ML estimates for known or invented materials (not calculations):

Q: What does ML-r2SCAN, quasi-harmonic to first order give for ordered TiSn0.125Si0.875 in P-1?
A: The αV/3 at 300 K (r2SCAN) is 8.7 ppm/°C.

Task: estimate the ML-DFT (r2SCAN) result for SrCdO2 in Cmcm.
Answer: αV/3 at 300 K 11.9 ppm/°C

Task: estimate the ML-r2SCAN, quasi-harmonic to first order result for Mn2Ni in I41/amd.
Answer: αV/3 at 300 K (r2SCAN) 13.6 ppm/°C

Task: estimate the ML-DFT (r2SCAN) result for PdCuGe2 in P4/nmm.
Answer: αV/3 at 300 K 17.2 ppm/°C

Q: What does ML-DFT (r2SCAN) give for Al4CS4 in Cmc21?
A: The αV/3 at 300 K is 4.9 ppm/°C.

Task: estimate the ML-r2SCAN, quasi-harmonic to first order result for Ba3TiO5 in P21.
Answer: αV/3 at 300 K (r2SCAN) 13.0 ppm/°C

Task: estimate the ML-r2SCAN, quasi-harmonic to first order result for Sc6Al2Ag2PdPt3 in P21/c.
Answer: αV/3 at 300 K (r2SCAN) 11.5 ppm/°C

Task: estimate the ML-r2SCAN, quasi-harmonic to first order result for ordered GaSb0.5P0.5 in I-42d.
Answer: αV/3 at 300 K (r2SCAN) 6.6 ppm/°C